Rough figures, taken from calculations and perturbed at random

[approximate hybrid DFT (HSE06)] alpha-aluminum(III) oxide, Hf–Zr complex (HfAl–ZrAl) (remark: some electrons of Hf_Al–Zr_Al(-3) may be the host's own; some electrons of Hf_Al(-2) may be the host's own): binding energy (positive if they attract) (Hf_Al(-2) + Zr_Al(-1) → Hf_Al–Zr_Al(-3)) = 1.92 eV
[approximate hybrid DFT (HSE06)] monoclinic hafnium(IV) oxide in P21/c, #14, Nb–Sn complex (NbHf–SnHf): binding energy (positive if they attract) (Nb_Hf(0) + Sn_Hf(0) → Nb_Hf–Sn_Hf(0)) = 0.28 eV
[approximate hybrid DFT (HSE06)] 4H-carborundum, Be–N complex (BeSi–NC): binding energy (positive if they attract) (Fermi level at the conduction band's bottom) = 2.11 eV
[approximate hybrid DFT (HSE06)] monoclinic hafnium zirconate in Pc, #7, La–Ta complex (LaZr–TaHf), ordered alloy (remark: the host may rearrange around La_Zr–Ta_Hf(+2)): transition level above valence band (+2/+1) = 0.53 eV